Estimates for ideal, clean interfaces

γ′-Cu3Al(100)/α-V2C(111) interface | ML-r²SCAN+rVV10 | interface separation energy: 3.39 J m-2
monoclinic MgWO4(110)/cubic CdS(110) interface | ML-r²SCAN+rVV10 | interface separation energy: 0.44 J m-2
Fm-3m CaSe(100) on F-43m LuNiSb(110) | ML-r²SCAN+rVV10 | interface separation energy: 0.78 J m-2
hexagonal MoN(10-10)/rock-salt KH(100) interface | ML-r²SCAN+rVV10 (remark: this method failed a lab check: work of separation) | interface separation energy: 1.01 J m-2
fcc Ag(111)/hexagonal Pt2Ge(11-21) interface | ML-r²SCAN+rVV10 | interface separation energy: 2.39 J m-2
cubic PbSe(100)/rhombohedral Ga2O3(10-11) interface | ML-r²SCAN+rVV10 | interface separation energy: 1.14 J m-2
bcc W(110)/tetragonal Th2N2Te(103) interface | ML-r²SCAN+rVV10 (remark: this method failed a lab check: work of separation) | interface separation energy: 2.21 J m-2
VN(001) with a Sb(0001) overlayer | ML-r²SCAN+rVV10 (remark: this method has passed no lab check, and failed one on pairs that react) | work of interfacial separation per unit area: 0.8 J m-2
cubic MgAu(100)/trigonal CaMg2N2(0001) interface | ML-r²SCAN+rVV10 (remark: this method failed a lab check: work of separation) | interface separation energy: 1.24 J m-2
B2 TiRe(100)/hexagonal WB2(0001) interface | ML-r²SCAN+rVV10 | interface separation energy: 6.31 J m-2
tetragonal YSi2(103)/orthorhombic ScSi(010) interface | ML-r²SCAN+rVV10 | interface separation energy: 1.83 J m-2
tetragonal CuAl2(110)/trigonal CaMg2Bi2(10-11) interface | ML-r²SCAN+rVV10 (remark: this method failed a lab check: work of separation) | interface separation energy: 1.06 J m-2
orthorhombic SrRuO3(010)/cubic LaRh2(110) interface | ML-r²SCAN+rVV10 | interface separation energy: 3.19 J m-2
cubic GaP(111)B/cubic Xe(111) interface | ML-r²SCAN+rVV10 | interface separation energy: 0.18 J m-2
orthorhombic SrSn(001)/hexagonal NbB2(10-11) interface | ML-r²SCAN+rVV10 | interface separation energy: 1.43 J m-2
P63/mmc Li3P(0001) on P21/c Ba2Bi2O5(10-1) | ML-r²SCAN+rVV10 | interface separation energy: 0.93 J m-2
β-Mo2N(001)/cubic RbBr(100) interface | ML-r²SCAN+rVV10 (remark: this method failed a lab check: work of separation) | interface separation energy: 0.47 J m-2
hexagonal ScB2(11-20)/cubic LiBr(100) interface | ML-r²SCAN+rVV10 (remark: this method failed a lab check: work of separation) | interface separation energy: 0.57 J m-2
bcc Mo(100)/Heusler Co2FeGa(100) interface | ML-r²SCAN+rVV10 | interface separation energy: 5.09 J m-2
tetragonal Ba2ZnN2(001)/chalcopyrite MgGeAs2(001) interface | ML-r²SCAN+rVV10 | interface separation energy: 1.68 J m-2
I4/mmm WSi2(001) on Pm-3n V3Si(110) | ML-r²SCAN+rVV10 | interface separation energy: 4.96 J m-2
CsCl-type NdZn(111)/trigonal CaCd2Sb2(0001) interface | ML-r²SCAN+rVV10 (remark: this method failed a lab check: work of separation) | interface separation energy: 1.75 J m-2
Ta-ended tungsten carbide-type TaN(0001) with a Pb(001) overlayer | ML-r²SCAN+rVV10 (remark: this method has passed no lab check, and failed one on pairs that react) | work of interfacial separation per unit area: 2.68 J m-2
orthorhombic Co2Si(001)/cubic NiAl(110) interface | ML-r²SCAN+rVV10 | interface separation energy: 3.38 J m-2
delafossite PtCoO2(0001)/orthorhombic Zr3AlN(001) interface | ML-r²SCAN+rVV10 | interface separation energy: 6.25 J m-2
hexagonal Ti(10-10)/monoclinic Pt3Si(11-1) interface | ML-r²SCAN+rVV10 | interface separation energy: 5.48 J m-2
tetragonal ZrSiS(001)/cubic MgTe2(100) interface | ML-r²SCAN+rVV10 (remark: this method failed a lab check: work of separation) | interface separation energy: 0.33 J m-2
R-3m SmSI(0001) on P4mm BaTiO3(100) | ML-r²SCAN+rVV10 | interface separation energy: 0.38 J m-2
C2/m TaAs2(10-1) on P42/mnm TiO2(110) | ML-r²SCAN+rVV10 (remark: this method failed a lab check: work of separation) | interface separation energy: 0.43 J m-2
cubic LuMg(110)/cubic SnTe(100) interface | ML-r²SCAN+rVV10 (remark: this method failed a lab check: work of separation) | interface separation energy: 1.76 J m-2
TiO2(100) (P4_2/mnm)/cubic CdF2(110) interface | ML-r²SCAN+rVV10 | interface separation energy: 1.05 J m-2
hexagonal PdTe(0001)/D03 Fe3Si(110) interface | ML-r²SCAN+rVV10 | interface separation energy: 2.48 J m-2